We used a machine-learned model to estimate what the named method would give for every value below; these are not calculations or measurements. Some random noise has been added.

For the work of adhesion (energy per area to part the interface into relaxed surfaces, leaving the impurity where the energy is lower) for a layer of Ag(111) on a substrate of YF3(001) (β-YF3 structure) with 0.25 ML of S sandwiched between them (remark: this method failed a lab check: a work of adhesion's change between two substrates), the surrogate r2SCAN+rVV10 value is 0.7 J/m2.
Property: relaxed work of separation; system: the interface between Al(001) and rock salt-type HfC(110) containing N impurities at 7.7e14 cm⁻² (remark: not checked against measurements); surrogate r2SCAN value: 2.8 J/m².
As for an overlayer of Ni(001) on SrF2(111) (fluorite structure) with 7.0 Mg atoms per square nanometre at the buried interface (remark: this method failed a lab check: a work of adhesion's change between two substrates), the work of separation (relaxed, with the impurity staying on whichever surface gives the lower energy) with surrogate r2SCAN+rVV10 comes out at about 1.1 J/m².
The surrogate r2SCAN value of the relaxed work of separation (impurity left on the energetically preferred surface) for Ru(0001) on Hf-ended aluminium diboride-type HfB2(0001) with N at 11.8 atoms per nm² trapped beneath the film (remark: not checked against measurements) is 1.8 J/m2.
Note on Mo(110) deposited over C at a dose of 4.6e14 cm^-2 on Ti-ended PbTiO3(100) (tetragonal perovskite structure) (remark: this method failed a lab check: a work of adhesion's change between two substrates): relaxed film-substrate work of separation with surrogate r2SCAN+rVV10 is 1.2 J/m².
Using surrogate r2SCAN, we find that the film-substrate work of separation (including relaxation, with the impurity remaining on the surface where it is more stable) for AgMg(110) on LaScO3(100) (orthorhombic perovskite structure) with 8.7e14 H atoms per square centimetre where the two meet (remark: not checked against measurements) is about 1.1 J/m².
Within the surrogate r2SCAN approximation, the relaxed adhesion energy (work per area to split the interface, minimized over which surface keeps the impurity) for Au(111) on rhenium trioxide-type ReO3(110) with C at 6.3 atoms per nm² between them (remark: not checked against measurements) takes the value 0.0 J/m2.
Our surrogate r2SCAN+rVV10 estimate of the interfacial work of separation (both surfaces relaxed, impurity retained by the one that binds it more strongly) for the Ag(111)/Hf-ended aluminium diboride-type HfB2(0001) stack with Cl at an areal density of 6.7 nm^-2 between the layers (remark: this method has passed no lab check, and failed one on pairs that react) is 0.6 J/m².
Density functional theory with surrogate r2SCAN+rVV10 puts the work of adhesion (energy per area to part the interface into relaxed surfaces, leaving the impurity where the energy is lower) for the Pt(001)/delafossite-type PtCoO2(11-20) junction incorporating 9.2e14 Al atoms per square centimetre (remark: this method has passed no lab check, and failed one on pairs that react) at about 4.1 J/m².
Turning to the TiAl(101)/CaF2(111) (fluorite structure) boundary decorated with 9.8e14 atoms/cm² of S (remark: this method failed a lab check: a work of adhesion's change between two substrates), the surrogate r2SCAN+rVV10 relaxed adhesion energy (work per area to split the interface, minimized over which surface keeps the impurity) amounts to about 0.46 J/m2.
[surrogate r2SCAN] The relaxed film-substrate work of separation for the Zn(0001)/W2C(101) (ζ-Fe2N structure) junction incorporating 5.9 atoms/nm² of H (remark: not checked against measurements) is 1.13 J/m².
When the V(110)/fluorite-type NiSi2(110) boundary decorated with 6.1e14 Si atoms per square centimetre (remark: this method has passed no lab check, and failed one on pairs that react) is treated with surrogate r2SCAN+rVV10, the relaxed separation work is 2.3 J/m2.
Note on the Au(111)/MoB(112) (α-MoB structure) stack with 4.3e14 S atoms per square centimetre between the layers (remark: not checked against measurements): interfacial work of separation with surrogate r2SCAN is about 0.2 J/m².
If surrogate r2SCAN+rVV10 is used for W(110) in contact with Co-ended CoSi(111) (FeSi structure) across an interface containing Cl impurities at 1.4e15 cm⁻² (remark: this method has passed no lab check, and failed one on pairs that react), the resulting work of adhesion (energy per area to part the interface into relaxed surfaces, leaving the impurity where the energy is lower) is 1.5 J/m².
Within surrogate r2SCAN+rVV10, the impurity-modified work of separation for Cu(001) deposited over O at a coverage of 0.39 ML on zircon-type HfSiO4(101) (remark: this method failed a lab check: a work of adhesion's change between two substrates) comes to 1.2 J/m2.
For the work of adhesion (energy per area to part the interface into relaxed surfaces, leaving the impurity where the energy is lower) of the Cu(001)-on-TaSi2(0001) (C40 structure) interface carrying P at a coverage of 1/2 ML (remark: not checked against measurements), surrogate r2SCAN yields 2.1 J/m2.
For the Au(111)/ζ-Fe2N-type W2C(111) interface after the addition of O at 1/2 monolayer coverage (remark: not checked against measurements), the relaxed work of separation at the surrogate r2SCAN level of theory is about 0.7 J/m².
